Surrogate-model predictions

| Formula | Space group | System | Functional | Remark | Result |
|---|---|---|---|---|---|
| 4H-SiC | P63mc | interstitial Fe next to interstitial Li | ML-HSE06 hybrid DFT | shallow levels aren't counted | (1+/1−) transition level above the valence band 2.95 eV |
| YF3 | Pnma | Co migration by the interstitial mechanism, orthorhombic, charge +1 | surrogate r2SCAN meta-GGA | - | migration barrier 1.29 eV |
| wurtzite gallium nitride | P63mc, No. 186 | silicon substituting for gallium complexed with the manganese interstitial (Si_{Ga}–Mn_{i}) | estimated HSE06 hybrid DFT | - | association energy for (Si_{Ga}-Mn_{i})[4+] from Si_{Ga}[1+] + Mn_{i}[3+] (positive = bound) -1.54 eV |
| zinc-blende SiGe | - | barium substituting for germanium complexed with tin substituting for germanium (BaGe–SnGe), atomically ordered alloy | ML-HSE06 hybrid DFT | - | association energy for (Ba_{Ge}-Sn_{Ge})[1−] from Ba_{Ge}[1−] + Sn_{Ge}[0] (positive = bound) 0.15 eV |
| hafnium oxide | Pca21, No. 29 | silver substituting for hafnium complexed with carbon substituting for hafnium (AgHf–CHf) | surrogate HSE06 hybrid DFT | shallow levels aren't counted | (5−/7−) transition level above the valence band 5.51 eV |
| α-quartz SiO2 | P3221 | vacancy of Si next to interstitial K | ML-estimated HSE06 hybrid DFT | - | association energy for neutral pair from neutral constituents (positive = bound) 6.55 eV |
| diamond cubic silicon | - | substitutional zinc dopant complexed with the chlorine interstitial (Zn_{Si}–Cl_{i}) | ML-predicted HSE06 hybrid DFT | - | association energy for neutral pair from neutral constituents (positive = bound) 2.12 eV |
| β-gallium oxide | C2/m, No. 12 | beryllium substituting for gallium complexed with molybdenum substituting for gallium (BeGa–MoGa) | ML-HSE06 hybrid DFT | shallow levels aren't counted | (2+/1+) double donor level above the valence band 1.79 eV |
| CuAu-I ordered InGaAs2 | P-4m2 | vacancy of Ga next to interstitial N, an ordered alloy | ML-HSE06 hybrid DFT | shallow levels aren't counted | (1−/2−) double acceptor level above the valence band 0.54 eV |
| bixbyite indium oxide | Ia-3, No. 206 | fluorine substituting for oxygen complexed with sodium substituting for indium (FO–NaIn) | ML-predicted HSE06 hybrid DFT | - | association energy for (F_{O}-Na_{In})[1−] from F_{O}[1+] + Na_{In}[2−] (positive = bound) 1.35 eV |
| β-silicon nitride | - | arsenic substituting for nitrogen complexed with zinc substituting for silicon (AsN–ZnSi) | ML-predicted HSE06 hybrid DFT | shallow levels aren't counted | (1−/2−) double acceptor level above the valence band 3.17 eV |
| rhombohedral perovskite lanthanum aluminate | - | sodium substituting for aluminum complexed with nickel substituting for aluminum (NaAl–NiAl) | ML-predicted HSE06 hybrid DFT | - | association energy for (Na_{Al}-Ni_{Al})[2+] from Na_{Al}[1+] + Ni_{Al}[1+] (positive = bound) 0.49 eV |
| ZB indium phosphide | - | magnesium substituting for indium complexed with the sodium interstitial (Mg_{In}–Na_{i}) | ML-HSE06 hybrid DFT | - | association energy for (Mg_{In}-Na_{i})[0] from Mg_{In}[1−] + Na_{i}[1+] (positive = bound) 0.39 eV |
| MgO | Fm-3m | Co migration by the interstitial mechanism, rock-salt, charge -1 | ML-HSE06 hybrid DFT | - | migration barrier 0.44 eV |
| zinc-blende aluminum arsenide | - | boron hopping between interstitial positions, +3 charge state | estimated HSE06 hybrid DFT | - | migration barrier 0.97 eV |
| wurtzite aluminum nitride | - | barium substituting for aluminum complexed with calcium substituting for aluminum (BaAl–CaAl) | ML-predicted HSE06 hybrid DFT | shallow levels aren't counted | (2+/1+) double donor level above the valence band 0.33 eV |
| anatase (titanium dioxide) | - | silver substituting for titanium complexed with gallium substituting for oxygen (AgTi–GaO) | ML-predicted HSE06 hybrid DFT | shallow levels aren't counted | (2+/0) transition level above the valence band 2.54 eV |
| diamond (carbon) | - | substitutional germanium dopant complexed with the potassium interstitial (Ge_{C}–K_{i}) | estimated HSE06 hybrid DFT | - | association energy for neutral pair from neutral constituents (positive = bound) -0.18 eV |
| sapphire (alumina) | - | iron substituting for aluminum complexed with phosphorus substituting for aluminum (FeAl–PAl) | ML-estimated HSE06 hybrid DFT | shallow levels aren't counted | (2+/1+) double donor level above the valence band 3.06 eV |
| IGZO | P2/m, No. 10 | missing gallium atom complexed with the chromium interstitial (v_{Ga}–Cr_{i}), atomically ordered alloy | ML-HSE06 hybrid DFT | - | association energy for neutral pair from neutral constituents (positive = bound) 6.33 eV |
| ceria (CeO2) | Fm-3m | Re on Ce's site next to Sc on Ce's site | surrogate HSE06 hybrid DFT | - | association energy for (Re_{Ce}-Sc_{Ce})[0] from Re_{Ce}[1+] + Sc_{Ce}[1−] (positive = bound) 0.45 eV |
| HZO | Pc, No. 7 | aluminum substituting for zirconium complexed with barium substituting for hafnium (AlZr–BaHf), atomically ordered alloy | ML-HSE06 hybrid DFT | - | association energy for (Al_{Zr}-Ba_{Hf})[0] from Al_{Zr}[0] + Ba_{Hf}[0] (positive = bound) 1.51 eV |
| α-beryllium oxide | - | fluorine substituting for oxygen complexed with zirconium substituting for beryllium (FO–ZrBe) | ML-predicted HSE06 hybrid DFT | shallow levels aren't counted | (3+/1+) transition level above the valence band 4.87 eV |
| zinc-blende ZnSe | - | missing selenium atom complexed with the oxygen interstitial (v_{Se}–O_{i}) | surrogate HSE06 hybrid DFT | - | association energy for (v_{Se}-O_{i})[2+] from v_{Se}[2+] + O_{i}[0] (positive = bound) 0.78 eV |